Task: estimate the ML-r²SCAN result for trigonal Dy-Lu-Mg-Ga compound DyLuMg₂Ga₂ (P3m1, #156).
Answer: resistivity ρ at 300 K 24 μΩ-cm

Q: What does ML-HSE give for the (001) surface plane of triclinic Fe₈CuBa₇As₁₆O₄₄ (P1, #1) (from the bulk band edges)?
A: The ionization energy is 5.7 eV.

Q: What does ML-r²SCAN give for tetragonal zirconium niobium vanadium germanide ZrNbV₂Ge₂ (P4mm, #99)?
A: The estimated energy band gap is 0.0 eV.

Q: What does ML-r2SCAN+rVV10 give for the (100) surface of CdAs2 (I4122) (from the bulk band edges)?
A: The ionization energy is 4.9 eV.